Values estimated by a neural network for real and hypothetical materials (not calculations):

Ca20PtSn3Y8 [Cm] | ML-r2SCAN | lowest plasmon energy 10.4 eV
AlPt12Zr3 [P4/mmm] | ML-r2SCAN | lowest plasmon energy 15.3 eV